Learned estimates of DFT results for real and hypothetical materials

ML-r2SCAN+rVV10 run on C4Tl6B2O4 (P-1) finished: elastic constant (C13) = 18 GPa
ML-DFT-r2SCAN run on SiCu3O6 (Cmmm) finished: elastic constant (C13) = 129 GPa
ML-r2SCAN+rVV10 run on GaRbTe2 (I-42d) finished: elastic constant (C13) = 16 GPa
ML-r2SCAN+U run on Ir3Bi3V12O34 (I4mm) finished: elastic constant (C13) = 89 GPa